Machine-learning estimates for materials that may not exist (not calculations)

With ML-r2SCAN+U, we obtain for NaTlNiF6 (space group P1) (at 300 K) a phonon thermal conductivity of the isotopically pure crystal of 1.72 W m⁻¹ K⁻¹.

Calculations on the (20-25) surface of Ti2Hg2N (space group R-3m) with ML-DFT-r2SCAN yield an E_vac − EF of 3.97 eV.

Calculations on the (111) surface of Sr4Ge3S (space group P2/c) with ML-DFT-r2SCAN yield a γ_surf of 0.55 J m⁻².

With ML-r2SCAN with HSE06 band edges, we obtain for N on O's site in Ge3O4 (space group P42/mbc) (remark: further charges may be stable) an acceptor ionization energy (0/-1) of 0.72 eV.

Calculations on a single Al ↔ Ti site swap in orthorhombic TiAlSi (space group Pnma) (charge: 0) with ML-DFT-r2SCAN yield a formation energy of a close antisite pair of 1.81 eV.

With ML-r2SCAN+rVV10 with HSE06 band edges, we obtain for the As_Se defect in monoclinic Ba4In6Ag2As2Se9 (space group P2/c) (growth conditions giving the lowest defect formation energy) (remark: further charges may be stable) a formation energy for EF in the middle of the band gap of 0.42 eV.

Calculations on the (100) surface of Ra2CuSi2O7 (space group P-421m) (from the bulk band edges) with ML-DFT-r2SCAN yield a VBM depth below vacuum of 5.51 eV.

Calculations on the neutral Va_V defect in triclinic VSr3IrO6 (space group P1) (vanadium chemical potential at its upper limit) with ML-DFT-r2SCAN yield an E_form of 4.39 eV.

Calculations on orthorhombic Sr2Te (space group Pnnm) with ML-DFT-r2SCAN yield a Drude plasma frequency of 1.19 eV.

Calculations on PdBi2 on CdS(10-10) with ML-DFT-r2SCAN yield an interface energy per unit area of 0.54 J m⁻².

With ML-r2SCAN+rVV10, we obtain for amorphous B50Si31H19 at 1.946 g/cm³ (remark: a learned potential made the glass) a Young modulus of 106 GPa.

Calculations on the monoclinic V10Mo(110) surface (space group C2/m) with ML-DFT-r2SCAN yield an E_vac − EF of 3.89 eV.

Calculations on cubic Ba4Mo6O19 (space group I23) with ML-DFT-HSE06 yield an ion-clamped dielectric constant of 5.82.

Calculations on the Va_H defect in monoclinic C4H5N9Sr (space group P21/c) with ML-r2SCAN+rVV10 with HSE06 band edges (remark: further charges may be stable) yield an acceptor ionization energy (0/-1) of 3.96 eV.

Calculations on Cu on the Tb site in Tb3CuSnS7 (space group P6_3, no. 173) with ML-r2SCAN with HSE06 band edges (remark: further charges may be stable; 4f levels left out) yield an acceptor ionization energy (0/-1) of 0.66 eV.

With ML-DFT-r2SCAN, we obtain for hexagonal CaMn6P4 (space group P-6m2) a Drude plasma frequency of 1.71 eV.

Calculations on Hf0.68Sc0.32O0.75N0.72 glass with ML-r2SCAN+rVV10 (remark: a learned potential made the glass) yield a Young modulus of 158 GPa.

Calculations on the tetragonal TiSi2N4(110) surface (space group P4122) (from the bulk band edges) with ML-DFT-HSE06 yield a VBM depth below vacuum of 6.06 eV.

With an ML model of a dielectric-dependent hybrid + SOC, we obtain for the junction between YGaO3 and Ba0.5Pb0.5TiO3 (substrate: Sr0.5Pb0.5SnO3(001)) (remark: this method failed a lab check) a band offset CBM(Ba0.5Pb0.5TiO3) − CBM(YGaO3) of -1.99 eV.

Calculations on hexagonal yttrium(III) phosphide (space group P63/mmc) with ML-DFT-PBEsol yield a formation energy of -1.54 eV atom⁻¹.

Calculations on AgZrTlTeO6 (space group P21) with ML-DFT-HSE06 yield a formation energy of -1.57 eV atom⁻¹.

Calculations on cubic LaCe3Ga4Ir4 (space group Pm-3m) with ML-DFT-r2SCAN yield a bulk modulus of 113 GPa.

Calculations on Pd(110)/ML MoSe2 with ML-r2SCAN+rVV10 with HSE06 band edges (remark: this method failed a lab check) yield a Schottky barrier height for electrons of 0.97 eV.

Calculations on Ti3Al25 (space group R-3m) with ML-DFT-r2SCAN yield a Drude plasma frequency of 3.70 eV.